# Learned estimates of DFT results

With an ML model of the study of a defect (r2SCAN, against HSE06's band edges, with one trapped carrier's self-interaction removed), we obtain for Si on Al's site in Zn2AlO2N in Cmc21 (remark: further charges may be stable) a defect formation energy at mid-gap under the most favorable growth conditions of -0.63 eV.
Calculations on the Nb$_{3}$AsS$_{3}$(10$\bar{1}$0) surface in P6$_{3}$/m with ML-PBEsol yield a workfunction of 4.91 eV.
Calculations on an In$_{0.1875}$Al$_{0.8125}$As$_{0.75}$P$_{0.25}$/AlAs heterostructure, strained to GaAs (001) with ML-HSE06+SOC (remark: this method failed a lab check) yield a hole barrier from In$_{0.1875}$Al$_{0.8125}$As$_{0.75}$P$_{0.25}$ into AlAs of 0.05 eV.
Calculations on the Os$_{3}$Zn$_{2}$Ge$_{2}$Si(001) surface in P$\bar{4}$n2 with ML-r2SCAN yield a valence band maximum below the vacuum level of 4.52 eV.
With ML-r2SCAN+rVV10, we obtain for amorphous Si51Te29Se20 (remark: a learned potential made the glass) a modulus of elasticity of 30.5 GPa.
Calculations on Sr$_{2}$OsO$_{6}$ in P4$_{2}$/mnm with ML-HSE06 yield an estimated energy band gap of 2.12 eV.
Calculations on Y$_{9}$Mg$_{7}$Mn$_{3}$Pd$_{6}$Rh$_{4}$ in I4mm with ML-r2SCAN yield a formation energy from the elements of -0.62 eV/atom.
With ML-r2SCAN+rVV10, we obtain for a neutral missing As atom (v$_\text{As}$) in Ta$_{4}$Co$_{5}$As$_{5}$ in I$\bar{4}$ (As-rich) a formation enthalpy of 4.78 eV.